Estimated by a model fitted to DFT

Q: What does estimated r2SCAN+rVV10 give for the Tb2O2Te(103) [I4/mmm]/KH(110) [Fm-3m] interface?
A: The interfacial work of separation is 0.64 J/m2.

Task: estimate the estimated r2SCAN+rVV10 result for Pm-3m Ba3SnO(111) on R-3m Sb2Te3(0001) (remark: this method failed a lab check: work of separation).
Answer: interfacial work of separation 1.16 J/m2

Task: estimate the estimated r2SCAN+rVV10 result for the Cu(100) [Fm-3m]/RbTmO2(0001) [R-3m] interface (remark: this method failed a lab check: work of separation).
Answer: interfacial work of separation 0.41 J/m2

Task: estimate the estimated r2SCAN+rVV10 result for the V6C5(0001) [P3112]/La2O3(0001) [P-3m1] interface (remark: this method failed a lab check: work of separation).
Answer: interfacial work of separation 1.76 J/m2

Q: What does estimated r2SCAN+rVV10 give for the As(0001) [R-3m]/RbAlF4(100) [P4/mbm] interface (remark: this method failed a lab check: work of separation)?
A: The interfacial work of separation is 0.21 J/m2.

Q: What does estimated r2SCAN+rVV10 give for the Mo(110) [Im-3m]/YNiSb(110) [F-43m] interface (remark: this method failed a lab check: work of separation)?
A: The interfacial work of separation is 3.39 J/m2.

Q: What does estimated r2SCAN+rVV10 give for the Ti(10-10) [P63/mmc]/RuGe(100) [P213] interface (remark: this method failed a lab check: work of separation)?
A: The interfacial work of separation is 5 J/m2.

Q: What does estimated r2SCAN+rVV10 give for the FeNi(100) [P4/mmm]/BeF2(10-10) [P3121] interface (remark: this method failed a lab check: work of separation)?
A: The interfacial work of separation is 0.78 J/m2.

Q: What does estimated r2SCAN+rVV10 give for the TmMg(100) [Pm-3m]/LaMg3(111) [Fm-3m] interface?
A: The interfacial work of separation is 1.99 J/m2.

Q: What does estimated r2SCAN+rVV10 give for Fm-3m MgS(100) on R-3c GaF3(11-20)?
A: The interfacial work of separation is 0.68 J/m2.

Q: What does estimated r2SCAN+rVV10 give for the FePt(001) [P4/mmm]/NiS(11-20) [R3m] interface?
A: The interfacial work of separation is 3.37 J/m2.

Task: estimate the estimated r2SCAN+rVV10 result for P63mc InN(10-10) on Fdd2 Sr3P4(100).
Answer: interfacial work of separation 1.37 J/m2

Task: estimate the estimated r2SCAN+rVV10 result for the TiIr3(100) [Pm-3m]/NaBr(100) [Fm-3m] interface (remark: this method failed a lab check: work of separation).
Answer: interfacial work of separation 0.48 J/m2

Task: estimate the estimated r2SCAN+rVV10 result for the Fe(110) [Im-3m]/Ba3In2O6(001) [I4/mmm] interface (remark: this method failed a lab check: work of separation).
Answer: interfacial work of separation 1.06 J/m2

Q: What does estimated r2SCAN+rVV10 give for the Ca3SiO(100) [Pnma]/NaF(100) [Fm-3m] interface?
A: The interfacial work of separation is 0.45 J/m2.

Q: What does estimated r2SCAN+rVV10 give for P42/mnm TiO2(100) on R-3c LaAlO3(10-14)?
A: The interfacial work of separation is 2.39 J/m2.

Q: What does estimated r2SCAN+rVV10 give for the V2MoO8(010) [Cmm2]/BeTe(110) [F-43m] interface?
A: The interfacial work of separation is 1.15 J/m2.

Task: estimate the estimated r2SCAN+rVV10 result for the NbAu2(10-11) [P6/mmm]/Pt(111) [Fm-3m] interface.
Answer: interfacial work of separation 4.1 J/m2

Task: estimate the estimated r2SCAN+rVV10 result for the TaS2(0001) [P63/mmc]/Zr3GeO8(101) [I-42m] interface (remark: this method failed a lab check: work of separation).
Answer: interfacial work of separation 0.51 J/m2

Task: estimate the estimated r2SCAN+rVV10 result for P63mc ZnO(10-10) on C2/m HgCdO2(100).
Answer: interfacial work of separation 0.94 J/m2

Task: estimate the estimated r2SCAN+rVV10 result for the Zr(10-10) [P63/mmc]/CoGe2(201) [Cmce] interface.
Answer: interfacial work of separation 3.76 J/m2

Q: What does estimated r2SCAN+rVV10 give for Pmmn Cu3Al(100) on P-421m BaTe3(100) (remark: this method failed a lab check: work of separation)?
A: The interfacial work of separation is 1.53 J/m2.

Q: What does estimated r2SCAN+rVV10 give for the Na(100) [Im-3m]/PtGe(001) [Pnma] interface?
A: The interfacial work of separation is 1.52 J/m2.

Q: What does estimated r2SCAN+rVV10 give for the SiC2N4(110) [Pn-3m]/InSb(110) [F-43m] interface?
A: The interfacial work of separation is 0.38 J/m2.

Q: What does estimated r2SCAN+rVV10 give for the Sr2Nb5O9(001) [P4/mmm]/Te(10-10) [P3121] interface (remark: this method failed a lab check: work of separation)?
A: The interfacial work of separation is 1.03 J/m2.

Task: estimate the estimated r2SCAN+rVV10 result for the Ni3Se2(10-11) [R32]/TiB(101) [Pnma] interface.
Answer: interfacial work of separation 3.52 J/m2

Task: estimate the estimated r2SCAN+rVV10 result for the Au(100) [Fm-3m]/TbMg(100) [Pm-3m] interface.
Answer: interfacial work of separation 3.38 J/m2

Q: What does estimated r2SCAN+rVV10 give for TiAl(101) on an IrSi(011) (MnP type) substrate (remark: this method has passed no lab check, and failed one on pairs that react)?
A: The interfacial work of separation is 3.44 J/m2.

Task: estimate the estimated r2SCAN+rVV10 result for the Au(111) [Fm-3m]/LaCd(110) [Pm-3m] interface.
Answer: interfacial work of separation 2.79 J/m2

Q: What does estimated r2SCAN+rVV10 give for the TeO2(101) [P41212]/BaCl2(100) [Pnma] interface?
A: The interfacial work of separation is 0.6 J/m2.

Task: estimate the estimated r2SCAN+rVV10 result for the Co2FeSi(111) [Fm-3m]/Pt3Ge2(100) [Pnma] interface.
Answer: interfacial work of separation 4.23 J/m2

Task: estimate the estimated r2SCAN+rVV10 result for the Zn(0001) [P63/mmc]/Ag2SiS3(10-1) [P21/c] interface (remark: this method failed a lab check: work of separation).
Answer: interfacial work of separation 0.55 J/m2